Estimated by a model fitted to DFT

formula	functional	remark	work of separation [J/m2]
Mg (10-10)/TiAlN2 (001) [rock salt (100)]	ML-predicted r2SCAN+rVV10	-	1.3
NbGa3 (001)/TiO2 (112) [I4_1/amd]	ML-predicted r2SCAN+rVV10	this method failed a lab check: work of separation	1.4
film of RuAl (110) on V-terminated SrVO3 (001) (cubic perovskite type)	ML-predicted r2SCAN+rVV10	this method has passed no lab check, and failed one on pairs that react	1.9
Cu6Sn5 (100)/Tc (0001)	ML-predicted r2SCAN+rVV10	-	3.1
SiS2 (100)/KAgO (101)	ML-predicted r2SCAN+rVV10	-	0.2
Mg2V2O7 (001)/MgF2 (100)	ML-predicted r2SCAN+rVV10	-	0.8
R-3c Ga2O3(10-11) on C2/c LiTa3O8(010)	ML-predicted r2SCAN+rVV10	-	1.8
V(110) on Ga2O3(100) (β-gallia structure)	ML-predicted r2SCAN+rVV10	this method failed a lab check: a work of adhesion's change between two substrates	2.5